Q: What does ML-hybrid DFT (HSE06) give for substitutional niobium on the zirconium site (Nb_Zr) in zircon (ZrSiO4) (remark: further charges may be stable)?
A: The (0/+) CTL above the VBM is 3.70 eV.

Q: What does ML-hybrid DFT (HSE06) give for substitutional chlorine on the sulfur site (Cl_S) in silver orthothiophosphate [Pmn21] (remark: further charges may be stable)?
A: The (0/+) CTL above the VBM is 1.29 eV.

Task: estimate the ML-r2SCAN+rVV10 with HSE06 band edges result for a hydrogen interstitial (H_i) in lanthanum yttrium sulfide [P21/m] (remark: further charges may be stable).
Answer: (0/+) CTL above the VBM 1.51 eV

Q: What does ML-hybrid DFT (HSE06) give for P on Si's site in Ca2TiSnSi2O10 [P-1] (remark: further charges may be stable)?
A: The (0/+) CTL above the VBM is 3.96 eV.